Formula, Space group, System, Method, Result
ZnBe2O3, Imm2, "(010) face, from the bulk band edges", ML-r²SCAN, ionization potential (IP) 6.67 eV
Sc5TiRh6, Immm, -, ML-r²SCAN, bulk modulus 156 GPa